About these data: all values are estimated by a machine-learned model of the named method and are neither calculated nor measured. Some random noise has been added.

The relaxed separation work (lower of the values for leaving the impurity on the film or on the substrate) for Sn(100) on ZnWO4(010) (wolframite structure) with an amount of P equivalent to 0.60 ML trapped beneath the film (remark: not checked against measurements), according to surrogate DFT (r2SCAN), is 0.1 J m⁻².
What does surrogate hybrid DFT (HSE06) give for the binding energy (neutral defects, isolated defects minus complex) of interstitial iron neighboring interstitial iron (Fe_i–Fe_i) in α-Ge? about 2.01 eV.
For Ca(001) in contact with Hf-terminated HfB2(0001) (aluminium diboride structure) across an interface containing 6.4 atoms/nm² of Cl (remark: not checked against measurements), we find the surrogate DFT (r2SCAN) relaxed work of separation (cost per unit area of detaching the film, with the impurity on the more favourable face) to be 1.1 J m⁻².
Surrogate hybrid DFT (HSE06) predicts the binding energy (positive if they attract) (between neutral defects) for a vacancy of Si next to Pd on Si's site in zinc-blende SiGe (F-43m, an ordered alloy) to be about 2.4 eV.
The surrogate DFT (r2SCAN) functional places the solute segregation energy (energy with the dopant at its preferred interface site less that with it in the semiconductor) for P at a site normally held by Si where Ag3Sn meets Si(001) (remark: an idealized interface) at about -0.59 eV.
[surrogate hybrid DFT (HSE06)] The binding energy of the complex (> 0 is attractive) for neutral pair from neutral constituents for Fe on Ge's site next to interstitial Li in zinc-blende SiGe (F-43m, an ordered alloy) is about 1.6 eV.
Surrogate hybrid DFT (HSE06) predicts the binding energy (positive if they attract) (between neutral defects) for the (S_O + Co_i) complex in zinc oxide (ZnO) to be 0.5 eV.
In surrogate r²SCAN+rVV10, the relaxed separation work (lower of the values for leaving the impurity on the film or on the substrate) associated with a film of Cr(110) on VN(110) (rock salt structure) with a sheet density of 8.4e14 S atoms per cm² at the interface (remark: this method has passed no lab check, and failed one on pairs that react) is 1.2 J m⁻².
For the Bi_Hf–Se_O pair in monoclinic hafnium oxide, we find the surrogate hybrid DFT (HSE06) pairing energy for neutral defects (positive if bound) to be 0.17 eV.
The predicted pair binding energy (neutral pair from neutral constituents, positive means attraction) for the Pd–H complex (Pd$_{i}$–H$_{O}$) in ferroelectric orthorhombic hafnium(IV) oxide, using surrogate hybrid DFT (HSE06), is 3.94 eV.
The binding energy (positive if they attract) (between neutral defects) obtained with surrogate hybrid DFT (HSE06) for a complex of a Si dopant on an O site and a Bi dopant on a Zr site in monoclinic zirconium(IV) oxide is 4.2 eV.
For the O_i defect at the interface that Si(111) forms with Re (remark: an idealized interface), we find the surrogate DFT (r2SCAN) interface segregation energy (lowest-energy interface site minus semiconductor bulk site) to be 0.0 eV.
When a pair made of a substitutional cadmium atom and a substitutional vanadium atom in diamond-cubic Ge (Fd3̄m) is treated with surrogate hybrid DFT (HSE06), the association energy (neutral defects, positive if bound) is 0.6 eV.
At the surrogate DFT (r2SCAN) level, the segregation energy (energy change on moving the dopant from inside the semiconductor to its most stable interface site) for substitutional N on the Si site at the buried interface of a-Al2O3-covered Si(001) (remark: an idealized interface; a learned potential made the glass) is about -1.1 eV.
Note that the surrogate hybrid DFT (HSE06) pairing energy (positive if bound) for neutral defects for the Sb-Sb pair (Sb(O)–Sb(Zn)) in wurtzite zinc(II) oxide is 1.98 eV.
In this work, the segregation energy (negative when the best interface site is more stable than a site inside the semiconductor) for substitutional Ge at the interface of Si(110) with an overlayer of Ca (remark: an idealized interface) at the surrogate DFT (r2SCAN) level is about -0.3 eV.
Based on surrogate DFT (r2SCAN), the work of separation (relaxed, with the impurity staying on whichever surface gives the lower energy) for YVO4(100) (zircon structure) covered first with 1/2 ML of Cl and then with Re(0001) (remark: not checked against measurements) is estimated at about 0.11 J m⁻².
